# Approximate values from a learned model for real and hypothetical materials

CdTlCl$_{2}$F [P2$_{1}$/m], (20$\bar{3}$) surface, from the bulk band edges by ML-HSE06 -> ionization potential 7.3 eV
AgZnScTe3 [R3m], (11-20) surface, from the bulk band edges by ML-r²SCAN -> ionization potential 5.0 eV
ordered Ba$_{0.8}$Ca$_{0.2}$Te [I4/mmm], (001) surface, from the bulk band edges by ML-r2SCAN+rVV10 -> ionization potential 4.5 eV
O3-cobalt dioxide, (0001) surface, from the bulk band edges by ML-r2SCAN+U+rVV10 -> ionization potential 8.6 eV